Estimated by a model fitted to DFT

| formula | theory | remark | result |
|---|---|---|---|
| hexagonal C (0001) on tetragonal BaAl2Te4 (100) | ML-estimated r2SCAN+rVV10 | this method failed a lab check: work of separation | work of separation (WoS) 0.19 J/m² |
| cubic Mo3Si (100) on cubic MgCu2 (100) | ML-estimated r2SCAN+rVV10 | - | work of separation (WoS) 3.8 J/m² |
| Fm-3m Cs2ZrCl6(110) on Fm-3m CdF2(110) | ML-estimated r2SCAN+rVV10 | - | work of separation (WoS) 0.31 J/m² |
| tetragonal Hf2Ge (112) on orthorhombic SrCO3 (001) | ML-estimated r2SCAN+rVV10 | this method failed a lab check: work of separation | work of separation (WoS) 1.44 J/m² |
| cubic LaSb (100) on rhombohedral AlF3 (10-14) | ML-estimated r2SCAN+rVV10 | this method failed a lab check: work of separation | work of separation (WoS) 0.74 J/m² |
| cubic PrMg2 (110) on rhombohedral PtCoO2 (01-12) | ML-estimated r2SCAN+rVV10 | - | work of separation (WoS) 3.31 J/m² |
| Fm-3m Pd(110) on Cmcm InI(010) | ML-estimated r2SCAN+rVV10 | this method failed a lab check: work of separation | work of separation (WoS) 1.95 J/m² |
| cubic Th (100) on orthorhombic CoB (210) | ML-estimated r2SCAN+rVV10 | - | work of separation (WoS) 3.77 J/m² |
| tetragonal NbTe4 (100) on cubic RuGe (100) | ML-estimated r2SCAN+rVV10 | this method failed a lab check: work of separation | work of separation (WoS) 1.34 J/m² |
| cubic InSb (100) on orthorhombic BaTiO3 (100) | ML-estimated r2SCAN+rVV10 | - | work of separation (WoS) 0.72 J/m² |
| cubic YAg (111) on tetragonal Mo3B2 (100) | ML-estimated r2SCAN+rVV10 | - | work of separation (WoS) 3.2 J/m² |
| cubic ScAl3 (100) on tetragonal BaTiO3 (100) | ML-estimated r2SCAN+rVV10 | this method failed a lab check: work of separation | work of separation (WoS) 2.41 J/m² |
| Mo(110) on MgB-ended MgB2(10−14) (aluminium diboride structure) | ML-estimated r2SCAN+rVV10 | this method has passed no lab check, and failed one on pairs that react | interfacial cleavage energy 3.29 J/m² |
| monoclinic Pt3Si (110) on orthorhombic CaAg (010) | ML-estimated r2SCAN+rVV10 | - | work of separation (WoS) 2.71 J/m² |
| cubic Cs2GeF6 (110) on cubic Cu2O (110) | ML-estimated r2SCAN+rVV10 | - | work of separation (WoS) 0.45 J/m² |
| cubic Ir (111) on hexagonal Ni3N (10-11) | ML-estimated r2SCAN+rVV10 | - | work of separation (WoS) 4.54 J/m² |